Estimated by a model fitted to DFT

When a complex of a S_O substitution and Y in place of one Hf atom in monoclinic HfO2 is calculated with ML-HSE06 (remark: shallow levels aren't counted), the charge transition level (+3/+1) below the conduction band minimum is 3.99 eV. When Be substituting for B paired with Se replacing a N atom in cubic BN is calculated with ML-predicted HSE06 (remark: shallow levels aren't counted), the ε(+1/0) measured down from the conduction band edge is 5.66 eV. We ran ML-estimated HSE06 on one C atom in place of a host F atom and O occupying one F site side by side in α-CaF2 (remark: shallow levels aren't counted) and found that its ε(-1/-2) measured down from the conduction band edge is 3.28 eV. We ran ML-predicted HSE06 on the C_O-F_i pair in β-Ga2O3 (remark: shallow levels aren't counted) and found that its distance of the +4/+3 level below the conduction band is 3.17 eV.